At the ML-r2SCAN+rVV10 level, the (120) surface of C11H16O5 in P-1 shows an ionization potential (IP) of 5.66 eV.
At the ML-r²SCAN level, Ba$_{6}$Sr$_{9}$La$_{5}$Ga$_{10}$O$_{45}$ in Cmcm, orthorhombic shows a predicted energy band gap of 0.00 eV.
At the ML model of a dielectric-dependent hybrid with spin–orbit coupling level, β-Al1.5In0.5O3/β-Al0.5Ga1.5O3 on β-Ga2O3(010) (remark: this method failed a lab check) shows a conduction band offset ΔE$_{c}$ (positive if lower in β-Al$_{1.5}$In$_{0.5}$O$_{3}$) of -0.32 eV.
At the ML-r2SCAN+rVV10 with HSE06 band edges level, Fm-3m SnF$_{3}$ (100) contacted by Im-3m Na (100) (remark: this method failed a lab check) shows a Φ$_{Bn}$ of 0.36 eV.
According to ML-HSE06 with spin–orbit coupling, the junction between ZnCdSe (31.25% Zn) and InAsP (50% P) (substrate: GaAs(001)) (remark: this method failed a lab check) has a conduction band offset ΔE$_{c}$ (positive if lower in Zn$_{0.3125}$Cd$_{0.6875}$Se) of 0.03 eV.
At the ML-r2SCAN+rVV10 level, Ba (110) on top of TiSi-terminated Ti$_{5}$Si$_{3}$ (10−11) (remark: this method failed a lab check) shows a work of separation of 1.74 J m⁻².
At the ML-r2SCAN, quasi-harmonic to first order level, Cs5Sr6Y12Mg10 in Cc shows a mean linear thermal expansion coefficient at 300 K from r2SCAN of 18.4 ppm/K.
According to an ML model of a dielectric-dependent hybrid with spin–orbit coupling, the junction between β-Al$_{1.5}$In$_{0.25}$Ga$_{0.25}$O$_{3}$ and β-AlIn$_{0.5}$Ga$_{0.5}$O$_{3}$ (substrate: β-Ga$_{2}$O$_{3}$(−201)) (remark: this method failed a lab check) has a conduction band offset ΔE$_{c}$ (positive if lower in β-Al$_{1.5}$In$_{0.25}$Ga$_{0.25}$O$_{3}$) of -0.71 eV.
At the ML-r²SCAN level, Y$_{6}$Hf$_{4}$Mg$_{3}$CdO$_{21}$ in R3, rhombohedral shows a hole mass of 5.4 m_e.
At the ML-r²SCAN level, cadmium metasilicate (CdSiO$_{3}$) in P-1, triclinic shows a hole mass of 3.6 m_e.
According to ML-r²SCAN, Hf-Sr-Ga-Mg-O glass (cation ratio Hf:Sr:Ga:Mg = 39:24:19:18) (remark: a learned potential made the glass) has a static dielectric constant of 14.4.
At the ML-HSE06 level, AlO(NO$_{3}$) in P2$_{1}$, monoclinic shows a predicted energy band gap of 5.36 eV.